(111) triclinic Zn2InN surface (P1, triclinic) / ML-DFT (LDA) / surface energy σ: 0.7 J/m^2